Task: estimate the ML-r²SCAN result for Ti2NbFe2Zn2 in C2/m.
Answer: resistivity times mean free path 19.2 ×10⁻¹⁶ Ω m²

Q: What does ML-r²SCAN give for SrIrSn in P6_3/mmc?
A: The resistivity times mean free path is 13.8 ×10⁻¹⁶ Ω m².

Task: estimate the ML-r²SCAN result for MoZr2NiCu2Al3 in Amm2.
Answer: resistivity times mean free path 25.0 ×10⁻¹⁶ Ω m²

Task: estimate the ML-r2SCAN+U result for Sr3Fe2TiO9 in P-3m1.
Answer: resistivity times mean free path 83 ×10⁻¹⁶ Ω m²

Q: What does ML-r²SCAN give for TiMnAl10Sb3 in Cmmm?
A: The resistivity times mean free path is 26.1 ×10⁻¹⁶ Ω m².

Task: estimate the ML-r²SCAN result for IrCuTl4 in Cmcm.
Answer: resistivity times mean free path 21.2 ×10⁻¹⁶ Ω m²

Q: What does ML-r²SCAN give for Au2Pt4GaGe3 in P-4m2?
A: The resistivity times mean free path is 14.7 ×10⁻¹⁶ Ω m².

Q: What does ML-r²SCAN give for NaPd3Si2 in Imma?
A: The resistivity times mean free path is 27.0 ×10⁻¹⁶ Ω m².

Q: What does ML-r²SCAN give for W2Nb in I4/mmm?
A: The resistivity times mean free path is 9.0 ×10⁻¹⁶ Ω m².

Task: estimate the ML-r²SCAN result for Sr2IrPt2RhAu2 in R3m.
Answer: resistivity times mean free path 21.6 ×10⁻¹⁶ Ω m²

Task: estimate the ML-r²SCAN result for Ba5Co2N in I4/mcm.
Answer: resistivity times mean free path 69 ×10⁻¹⁶ Ω m²

Q: What does ML-r²SCAN give for Sc3Ta3In3Ge2Ru3Rh in P-62m?
A: The resistivity times mean free path is 24.3 ×10⁻¹⁶ Ω m².